Estimates for ideal, clean interfaces

cubic rubidium iodide (100) covered by cubic ceria(110) / ML-r2SCAN+rVV10 / work of separation W_sep: 0.35 J m⁻²